Predictions of a model fitted to DFT:

Task: estimate the ML-r²SCAN shifted to the HSE06 gap result for UTeO6 (R-3).
Answer: E_onset (direct absorption, α = 1/μm) 3.95 eV